Rough figures, taken from calculations and perturbed at random

crystal & system & functional & result \\
\hline
zinc-blende aluminum arsenide & Sn–vacancy pair moving on the Al sublattice, charge state -2 & approximate r²SCAN & migration barrier for 3D diffusion 2.01 eV \\
hexagonal boron nitride & interstitial W diffusion, charge state +2, unpaired electrons: 2 & approximate r²SCAN & E$_{m}$ in the (0 0 1) plane 1.26 eV \\
diamond-cubic germanium & interstitial Li diffusion, charge state +1 & approximate r²SCAN & migration barrier for 3D diffusion 0.23 eV \\